A machine-learned model estimated all of the following values to approximate the stated functional; they are not calculations or measurements. Some random noise has been added.

When the RuAl(110)/YAlO3(100) (orthorhombic perovskite structure) boundary decorated with B at a coverage of 0.17 ML (remark: this method failed a lab check: a work of adhesion's change between two substrates) is treated with surrogate r2SCAN+rVV10, the relaxed work of separation (cost per unit area of detaching the film, with the impurity on the more favourable face) is 1.73 J/m2.
Method: surrogate r2SCAN; property: segregation energy (minimum dopant energy over interface sites minus its energy within the semiconductor); structure: interstitial Au where Tl (hcp) meets Si(001) (remark: an idealized interface); value: about -3.4 eV.
For a film of Rh(111) on Ta-ended TaN(0001) (tungsten carbide structure) with 2/3 ML of B at the interface (remark: this method has passed no lab check, and failed one on pairs that react), surrogate r2SCAN+rVV10 gives the relaxed film-substrate work of separation as 6.0 J/m2.
Modelling the Fe_i defect at the Si(001) face beneath a layer of TiPt3 (remark: an idealized interface) with surrogate r2SCAN, one finds that the bulk-to-interface transfer energy (dopant energy at the best interface site minus that in the semiconductor) is -1.23 eV.
For a vacancy with two In and one Sn on neighbouring lattice sites in Ge (Fd-3m), the total association energy (energy released when the vacancy and all dopants come together, all species neutral) at the surrogate HSE06 level of theory is about 3.0 eV.
The surrogate r2SCAN data give the segregation energy (dopant energy at the best interface site minus that inside the semiconductor) for the Sc5Si3/Si(111) interface with interstitial vanadium (remark: an idealized interface) as -2.6 eV.
For the Os(0001)/TaN(10-11) (ε-TaN structure) junction incorporating 8.1 atoms/nm² of N (remark: not checked against measurements), we find the surrogate r2SCAN work of separation to be about 1.9 J/m2.
In the case of HfO2(111) (baddeleyite structure) covered first with 0.38 ML of S and then with Cr(110) (remark: not checked against measurements), the separation energy per unit area (after relaxation, impurity kept on the side that minimizes the energy) from surrogate r2SCAN is 0.1 J/m².
With surrogate HSE06, the neutral-state binding energy for the Li-on-Si substitution and substitutional Fe on neighbouring sites in silicon is 1.82 eV.
Estimated relaxed separation work for a layer of Al3Sc(111) on a substrate of B-ended aluminium diboride-type VB2(0001) with F at 6.1 atoms per nm² sandwiched between them (remark: not checked against measurements) (surrogate r2SCAN): 2.1 J/m².
This section concerns Ge substituting for Si at the Si(001) face beneath a layer of Hf3Si2 (remark: an idealized interface), whose interfacial segregation energy (energy at the preferred interface site, taking the semiconductor interior as zero) in surrogate r2SCAN is 0.33 eV.
Within the surrogate HSE06 approximation, the binding energy (energy released when two neutral defects form a neutral pair) for the nearest-neighbour pair of the Y_Ge substitutional defect and the Au interstitial in Ge (Fd-3m) takes the value about 3.0 eV.
Question: For the Pd(001)/delafossite-type PtCoO2(11-20) interface after the addition of 6.9 Mn atoms per square nanometre (remark: not checked against measurements), what is the relaxed adhesion energy (work per area to split the interface, minimized over which surface keeps the impurity) in surrogate r2SCAN? Answer: 2.65 J/m2.
According to surrogate r2SCAN, the minimum segregation energy (interface minus semiconductor interior, at the most favourable site) for the Li_i defect at the interface of K on SiGe(110) (remark: an idealized interface) equals about -1.02 eV.
Estimated binding energy (energy released when two neutral defects form a neutral pair) for the 1NN complex of one Pt atom in an interstitial position with the Au interstitial in wurtzite BeO (surrogate HSE06): 4.27 eV.
The value we adopt for the surrogate r2SCAN separation energy per unit area (after relaxation, impurity kept on the side that minimizes the energy) of the Au(111)/rhombohedral trifluoride-type AlF3(01-12) stack with Ti at a coverage of 2/3 ML between the layers (remark: not checked against measurements) is about 0.85 J/m2.
